These calculated values have been blurred a little, so none is exact.

The approximate DFT-r2SCAN number for the top of the highest hop in which the guest moves of vacancy-mediated indium diffusion on the zinc sublattice in zinc-blende ZnTe (F-43m, singly negative) is about 1.01 eV.
In this work, the hole barrier from the first layer into the second for the Ge0.875Si0.125–Ge0.71875Si0.28125 heterointerface, coherently strained to (001)-oriented Ge at the approximate HSE06 with spin–orbit coupling level is 0.13 eV.
Approximate r2SCAN (Ansatz, unrelaxed, k points: 2, spin: False, spin orbit: False) predicts the segregation energy from the bulk for sample 2 of silicon contacted by amorphous Co0.50Si0.50 with the Si atom at site 3 of plane 1 (adjacent to 4 Co and 2 Si) replaced by Sb to be about -1.01 eV.
Approximate HSE06 with spin–orbit coupling puts the hole barrier from the first layer into the second for the Ga0.8125In0.1875As–Sn0.03125Ge0.96875 heterointerface, coherently strained to (110)-oriented Ge at about -0.20 eV.
The shift of the band offsets (Si0.5Ge0.5 less Si) obtained with approximate DFT-HSE06 for Si0.5Ge0.5 on (110) Si with N substitution for either Ge or Si at the interface (1.19×10¹⁴ per cm²) (remark: another sort of site lies lower; the alloy is an ordered stand-in) is about -0.02 eV.
For Ge on Al's site next to a vacancy of O in α-Al2O3 (R-3c) (remark: Ge_Al–v_O can rearrange into a lower defect), the transition level above valence band (-1/-2) expected from approximate PBE0 is 6.35 eV.
The short answer is that the approximate r2SCAN (VASP, relaxed) segregation energy from the bulk for the Sb-for-Si substitution on the amorphous side of the Ti0.50(Si,Ge)0.50/Si0.5Ge0.5 junction (sample 12, site 6, local environment: 4 Ti, 1 Ge, 1 Si) is -0.66 eV.
Entry for Si0.5Ge0.5 on (110) Si with Bi substitution for either Ge or Si at the interface (1.19×10¹⁴ per cm²) (remark: the alloy is an ordered stand-in): approximate DFT-r2SCAN energy relative to the main interface site (in place of Si, in the interior of Si0.5Ge0.5) = about 0.1 eV.
Method: approximate r2SCAN+rVV10 with HSE06 band edges; property: valence offset (film less substrate); structure: TiO2(112) [I4_1/amd] grown on orthorhombic Sb2Se3(100); value: about -2.97 eV.
For the complex formed by substitutional oxygen on the sulfur site and substitutional chlorine on the sulfur site in molybdenite (moly disulfide) (P6_3/mmc), we find the approximate DFT-HSE06 binding energy (positive if they attract) (between neutral defects) to be 0.2 eV.
